Every entry in this file is a machine-learned estimate of what the listed functional would return, not a calculated or measured result. Some random noise has been added.

Surrogate r²SCAN+rVV10 work of separation for the Ag(111)/Ti-terminated Ti5Si3(10-11) (Mn5Si3 structure) stack with 4.9 atoms of oxygen per square nanometre between the layers (remark: this method has passed no lab check, and failed one on pairs that react): 1.19 J m⁻².
With the surrogate r²SCAN+rVV10 functional, the relaxed work of separation for TiN(001) on ZnTiO3(10-14) (ilmenite structure) with carbon at 6.2 atoms per nm² trapped beneath the film (remark: this method failed a lab check: a work of adhesion's change between two substrates) works out to 1.4 J m⁻².
According to surrogate r2SCAN, the relaxed separation energy per unit area for VSi-terminated V3Si(001) (A15 structure) coated with Al3Sc(111), with a sheet density of 1.3e15 boron atoms per cm² at the boundary (remark: not checked against measurements) equals 2.87 J m⁻².
The predicted separation energy per unit area (after relaxation, impurity kept on the side that minimizes the energy) for Os(0001) in contact with Nb2O5(111) (B-type pentoxide structure) across an interface containing manganese impurities at 4.0e14 cm⁻² (remark: not checked against measurements), using surrogate r2SCAN, is 1.7 J m⁻².
Checked the surrogate r2SCAN interfacial work of separation for the Co(0001)/Ti-terminated PbTiO3(100) (tetragonal perovskite structure) boundary decorated with 12.2 atoms of silicon per square nanometre (remark: not checked against measurements) and got 0.7 J m⁻².
[surrogate r2SCAN] The work of adhesion (energy per area to part the interface into relaxed surfaces, leaving the impurity where the energy is lower) for the Bi(0001)/CoSi2(110) (fluorite structure) stack with 4.2e14 nitrogen atoms per square centimetre between the layers (remark: not checked against measurements) is about 0.6 J m⁻².
The short answer is that the surrogate r²SCAN+rVV10 relaxed film-substrate work of separation for a layer of Pd(001) on a substrate of RuO2(100) (rutile structure) with an amount of hydrogen equivalent to 0.55 ML sandwiched between them (remark: this method has passed no lab check, and failed one on pairs that react) is 1.5 J m⁻².
What does surrogate r²SCAN+rVV10 give for the separation energy per unit area (after relaxation, impurity kept on the side that minimizes the energy) of Ni(111) deposited over a sheet density of 5.1e14 boron atoms per cm² on HfSiO4(100) (zircon structure) (remark: this method failed a lab check: a work of adhesion's change between two substrates)? 1.3 J m⁻².
Within the surrogate r²SCAN+rVV10 approximation, the work of separation (relaxed separated slabs minus the joined interface, per unit area, with the impurity on its preferred side) for Ir(111)/Sr-terminated SrHfO3(010) (orthorhombic perovskite structure) with 2.0e14 carbon atoms per square centimetre between film and substrate (remark: this method failed a lab check: a work of adhesion's change between two substrates) takes the value 1.22 J m⁻².
The predicted relaxed work of separation (cost per unit area of detaching the film, with the impurity on the more favourable face) for a layer of Au(001) on a substrate of Y2SiO5(-111) (X2 oxyorthosilicate structure) with nitrogen at 0.55 monolayer coverage sandwiched between them (remark: not checked against measurements), using surrogate r2SCAN, is 0.1 J m⁻².
Using surrogate r2SCAN, we find that the work of separation (relaxed separated slabs minus the joined interface, per unit area, with the impurity on its preferred side) for an overlayer of Cu(111) on LiTaO3(10-10) (lithium niobate structure) with 5.0e14 atoms/cm² of chlorine at the buried interface (remark: not checked against measurements) is 0.04 J m⁻².
Within the surrogate r2SCAN approximation, the relaxed separation work (lower of the values for leaving the impurity on the film or on the substrate) for the interface between Y(0001) and MoB(112) (α-MoB structure) containing 13.9 atoms/nm² of nitrogen (remark: not checked against measurements) takes the value about 2.0 J m⁻².
At the surrogate r²SCAN+rVV10 level, the work of separation (relaxed, with the impurity staying on whichever surface gives the lower energy) for Bi(0001) on MgB-terminated MgB2(10-14) (aluminium diboride structure) with boron at an areal density of 13.6 nm^-2 trapped beneath the film (remark: this method has passed no lab check, and failed one on pairs that react) is about 0.7 J m⁻².
For the work of separation after relaxation of the Au(111)-on-Ta2Si(112) (CuAl2 structure) interface carrying 8.0 atoms of fluorine per square nanometre (remark: not checked against measurements), surrogate r2SCAN yields 0.07 J m⁻².
Question: For Be(0001) on YB2(10-11) (aluminium diboride structure) with nitrogen at an areal density of 2.5 nm^-2 where the two meet (remark: this method has passed no lab check, and failed one on pairs that react), what is the relaxed work of separation in surrogate r²SCAN+rVV10? Answer: about 2.4 J m⁻².
Next is Au(111) bonded to ReO3(110) (rhenium trioxide structure) with hydrogen at an areal density of 12.6 nm^-2 in between (remark: not checked against measurements), where surrogate r2SCAN puts the relaxed separation work at 0.0 J m⁻².
